These calculated values have been blurred a little, so none is exact.

Our approximate r2SCAN meta-GGA estimate of the interface segregation energy E_seg with respect to bulk Si for interstitial chlorine at the interface of germanium grown on (111)-oriented silicon (1.95×10¹⁴ per cm²) (remark: another sort of site lies lower) is -0.36 eV.
The value we adopt for the approximate HSE06 hybrid DFT [0 0 1] migration barrier of Nb migration by the vacancy mechanism in SnO2 (P42/mnm, rutile, on Sn's site, paired with a vacancy of Sn, charge -3) is about 3.87 eV.
This section concerns a HgₓZn₁₋ₓS (x = 0.5)/CdS heterostructure, coherently strained to (001)-oriented ZnSe, whose barrier height for electrons going from Hg₀.₅Zn₀.₅S to CdS in approximate HSE06 + SOC is -0.1 eV.
System: the silver-vacancy pair (Ag_Zn–V_Zn) in wurtzite ZnO; functional: approximate HSE06 hybrid DFT; (−/2−) defect level below the bottom of the conduction band: 1.55 eV.
Approximate r2SCAN meta-GGA dopant energy at the interface relative to that in bulk GaAs for substitutional Fe on the Al or Ga site at the Al₀.₂₅Ga₀.₇₅As/GaAs(001) heterointerface (1.56×10¹⁴ per cm²): -0.01 eV.
The approximate r2SCAN+rVV10 result for the interfacial work of separation of PrMg (100) [Pm3̄m] on top of BaNb₂O₆ (021) [C222₁] (remark: this method failed a lab check: work of separation) is 0.9 J m-2.
